Approximate values from a learned model for materials that may not exist (not simulated directly)

Within ML-DFT-r2SCAN, Al3Co2Ga3 (space group C2/m) is found to have a largest sphere-integrated spin magnetisation of 0.63 Bohr magnetons.
MnBInS4 (space group Pnma) was studied in ML-DFT-r2SCAN, where its largest sphere-integrated spin magnetisation equals 4.25 Bohr magnetons.
PbFe8O11 (space group #2) was studied in ML-r²SCAN+U, where its largest sphere-integrated spin magnetisation equals 3.87 Bohr magnetons.
YCo2Zn4 (space group I4/mmm) was studied in ML-DFT-r2SCAN, where its largest sphere-integrated spin magnetisation equals 1.85 Bohr magnetons.